1. Ac2ZnF12 in P-1: ML-r²SCAN+rVV10 (remark: without LO-TO splitting) maximum zone-center phonon frequency (no LO-TO splitting) 572 cm-1
2. Sr3Mg2In2Sb4 in P-3m1: ML-r²SCAN and r²SCAN+rVV10 clamped-ion dielectric permittivity ε(∞) 11.5